# Approximate values from a learned model for known or invented materials (not calculations)

glassy Si₀.₆₅Al₀.₂₁Hf₀.₁₄O₁.₈₉₅ by ML-r²SCAN (remark: a learned potential made the glass) → low-frequency dielectric constant 5.6
InPaO₄ [P2/c, monoclinic] by ML-r²SCAN → ion-clamped dielectric constant (r²SCAN) 4.8
Na₃InV₂O₈(100) surface [Pnnm, orthorhombic], from the bulk band edges by ML-r²SCAN → valence band maximum below the vacuum level 6.9 eV
PdCoO₂(011̄2)/4H SiC(0001)B interface, coincidence cell 2 by ML-r2SCAN+rVV10 (remark: this method failed a lab check) → ideal work of separation 2.7 J/m^2
C₁₂H₁₄N₈S₂ [C2/c, monoclinic], vacancy on the carbon sublattice (VC) by ML-r2SCAN+rVV10 with HSE06 band edges (remark: further charges may be stable) → (-1/0) defect level above the top of the valence band 3.4 eV
Cd₂Ti₃O₈(201̄) surface [C2/m, monoclinic], from the bulk band edges by ML-r²SCAN → valence band maximum below the vacuum level 7.1 eV
glassy SiCaOxNy (Si:Ca = 51:49, O:N = 32:68) by ML-r2SCAN+rVV10 (remark: a learned potential made the glass) → modulus of elasticity in tension 119 GPa
In0.5Al0.5As0.8125Sb0.1875/In0.4375Al0.5625As0.5625Sb0.4375 on GaAs(001) by ML-HSE06 + spin-orbit coupling (remark: this method failed a lab check) → conduction band offset (In₀.₄₃₇₅Al₀.₅₆₂₅As₀.₅₆₂₅Sb₀.₄₃₇₅ relative to In₀.₅Al₀.₅As₀.₈₁₂₅Sb₀.₁₈₇₅) 0.1 eV
I41/a BaMoO4(001) on P63/mmc InSe(0001) by ML-r2SCAN+rVV10 with HSE06 band edges → valence band offset (BaMoO₄ relative to InSe) -2.2 eV
Ho₂O₃(100) with a SrGd₂O₄(001) overlayer by ML-r2SCAN+rVV10 with HSE06 band edges (remark: 4f levels left out) → valence band offset (SrGd₂O₄ relative to Ho₂O₃) 0.4 eV
Ag(111) in contact with Ti-ended Ti₂SC(0001) by ML-r2SCAN+rVV10 (remark: this method failed a lab check) → ideal work of separation 3.3 J/m^2
amorphous Mg55Si45 oxynitride with 48% N by ML-r2SCAN+rVV10 (remark: a learned potential made the glass) → energy of formation -2.1 eV per atom
Pd(001) in contact with Pd₂Si(101̄1) by ML-r2SCAN+rVV10 (remark: this method failed a lab check) → ideal work of separation 3.3 J/m^2
aluminum containing dissolved fluorine at 650 kelvin by ML-r²SCAN → free energy of solute segregation to grain boundaries -0.7 eV
KMgF₃(100)/Cu₃TaS₄(100) interface by ML-r2SCAN+rVV10 (remark: this method failed a lab check) → ideal work of separation 0.7 J/m^2
tin [I4₁/amd, tetragonal], dilute Mn impurity by ML-r²SCAN → solution energy relative to the elemental solute 0.5 eV
Pd13Te3 [Fd-3m], (110) surface by ML-r²SCAN → meta-GGA (r2SCAN) adsorption energy for *H -0.6 eV
LaCuPd₂S₄ [P4₂/mmc, tetragonal] by ML-HSE06 → predicted band gap 0.0 eV
BaHfSi₃O₉ [P6̄c2, hexagonal] by ML-HSE06 → ε∞ 2.7
C6H5CuOS [P212121], Al on C's site, in the growth that favours it most by ML-r2SCAN with HSE06 band edges (remark: further charges may be stable) → formation energy with the Fermi level at midgap 4.7 eV
BaAl₂Sb₂O₇ [R32, rhombohedral], antimony-on-aluminum antisite defect (SbAl), in the growth that favours it most by ML-r2SCAN with HSE06 band edges (remark: further charges may be stable) → formation energy with the Fermi level at midgap 1.1 eV
PdTaBO₆ [Pna2₁, orthorhombic] by ML-r²SCAN → me* 1.2 m_e
YScO₃–SrSnO₃ heterointerface (substrate: SrZr₀.₇₅Ge₀.₂₅O₃(001)) by an ML model of a dielectric-dependent hybrid + spin-orbit coupling (remark: this method failed a lab check) → valence band offset (YScO₃ relative to SrSnO₃) 0.8 eV
Ir2SbO5 [P2/m] by ML-r2SCAN+rVV10 → predicted band gap 0.0 eV
La₂NdNi₂NO₆(100) surface [Cmc2₁, orthorhombic], from the bulk band edges by ML-HSE06 (remark: 4f levels left out) → valence band maximum below the vacuum level 4.3 eV
Cu(001) in contact with YSi(010) by ML-r2SCAN+rVV10 (remark: this method failed a lab check) → ideal work of separation 2.4 J/m^2
12H-Na₂Ba₆Ru₂V₂O₁₇ by ML-r²SCAN → predicted band gap 1.6 eV
Cd2SnSe4 [I-42m] by ML-r²SCAN → average lattice thermal conductivity κL at 300 K without isotope scattering (Boltzmann transport equation, r2SCAN) 2.9 W m⁻¹ K⁻¹
Pt₃Sn(111) in contact with LiTaO₃(112̄0) by ML-r2SCAN+rVV10 with HSE06 band edges → electron barrier height 1.8 eV
glassy Ge₀.₁₉Te₀.₅₈Se₀.₂₃ by an ML model of a learned potential → volumetric mass density 5.0 g/cm3
ordered Ba₁.₈Sr₁.₂GeF₂ [Immm, orthorhombic] by ML-HSE06 → predicted band gap 0.4 eV
AgAsSnS₄ [Amm2, orthorhombic], at 300 K by ML-r²SCAN → lattice contribution to thermal conductivity in the isotopically pure limit 0.7 W m⁻¹ K⁻¹